ML estimates for materials that may not exist.

compound & symmetry & case & method & result \\
\hline
Li7Dy3Cu3Sn3Ge2 & No. 139 & - & ML-r2SCAN & intrinsic resistivity at 300 K 26.7 μΩ·cm \\
AuSrGe3Li5 & No. 1 & - & ML-r²SCAN+rVV10 & G-modulus 31.7 GPa \\
CsIrAs2Se6 & No. 12 & neutral Se vacancy (V(Se)), Se-rich chemical potentials & ML-r²SCAN+rVV10 & E_form 1.01 eV \\
Pnna BiTaO4(110) on P42/mnm MgF2(101) & - & - & ML-r²SCAN+rVV10 with HSE06 band edges & Ev(BiTaO4) - Ev(MgF2) 2.57 eV \\